Surrogate-model predictions

| crystal | space group | system | theory | remark | result |
|---|---|---|---|---|---|
| Si | Fd-3m | Au migration by the interstitial mechanism, diamond-cubic, charge 0 | ML-predicted HSE06 hybrid DFT | - | migration barrier 0.35 eV |
| CuAu-type In0.5Ga0.5As | - | strontium–tin defect pair (SrGa–SnIn), an ordered alloy | ML-HSE06 hybrid DFT | - | complex binding energy (neutral pair from neutral constituents, positive if bound) 0.93 eV |
| HfSiO4 | #141 | germanium–carbon defect pair (GeHf–CSi) | estimated HSE06 hybrid DFT | - | complex binding energy (Fermi energy at the valence band edge, positive if bound) 0.11 eV |
| α-Ge | - | tellurium–aluminum defect pair (TeGe–AlGe) | surrogate HSE06 hybrid DFT | - | complex binding energy (Al_Ge^{1-} + Te_Ge^{2+} → (Al_Ge-Te_Ge)^{1+}, positive if bound) 0.84 eV |
| Cu2O | #224 | strontium–barium defect pair (SrCu–BaCu) | ML-HSE06 hybrid DFT | - | complex binding energy (Fermi energy at the valence band edge, positive if bound) -0.16 eV |
| GaP | F-43m | Sr migration by the vacancy mechanism, zinc-blende, on Ga's site, paired with a vacancy of Ga, charge -4 | surrogate r2SCAN meta-GGA | - | migration barrier 2.4 eV |
| cubic BAs | F-43m | Ga on B's site next to Mg on B's site | estimated HSE06 hybrid DFT | - | complex binding energy (Ga_B^{0} + Mg_B^{1-} + h⁺ → (Ga_B-Mg_B)^{0}, positive if bound) 0.02 eV |
| HfO2 | #29 | scandium–lutetium defect pair (ScHf–LuHf) | ML-HSE06 hybrid DFT | - | complex binding energy (Lu_Hf^{1-} + Sc_Hf^{1-} → (Lu_Hf-Sc_Hf)^{2-}, positive if bound) -0.15 eV |
| beta-Ga2O3 | - | nickel–barium defect pair (Ni_i–Ba_Ga) | estimated HSE06 hybrid DFT | - | complex binding energy (Ba_Ga^{1-} + Ni_i^{0} → (Ba_Ga-Ni_i)^{1-}, positive if bound) 0.33 eV |
| ordered zinc blende Si0.5Ge0.5 | - | interstitial nickel diffusion, +1 charge state | surrogate HSE06 hybrid DFT | - | migration barrier 0.34 eV |
| MgO | Fm-3m | Be on Mg's site next to Br on O's site | surrogate HSE06 hybrid DFT | shallow levels aren't counted | (0/1-) acceptor level above the valence band 6.2 eV |
| C | Fd-3m | Be on C's site next to interstitial O | ML-estimated HSE06 hybrid DFT | - | complex binding energy (Be_C^{1+} + O_i^{0} → (Be_C-O_i)^{1+}, positive if bound) 4.58 eV |
| CaF2 | Fm-3m | P on Ca's site next to a vacancy of F | estimated HSE06 hybrid DFT | - | complex binding energy (P_Ca^{3-} + V_F^{1-} → (P_Ca-V_F)^{4-}, positive if bound) 1.34 eV |
| zinc blende AlAs | - | diffusion of arsenic-site bromine via arsenic vacancies, -1 charge state | surrogate r2SCAN meta-GGA | - | migration barrier 2.77 eV |
| hexagonal La2O3 | #164 | carbon–vacancy defect pair (C_i–V_La) | ML-estimated HSE06 hybrid DFT | - | complex binding energy (neutral pair from neutral constituents, positive if bound) 7.32 eV |
| β-Si3N4 | - | sodium–gallium defect pair (Na_i–Ga_Si) | ML-estimated HSE06 hybrid DFT | shallow levels aren't counted | (0/2-) transition level above the valence band 5.25 eV |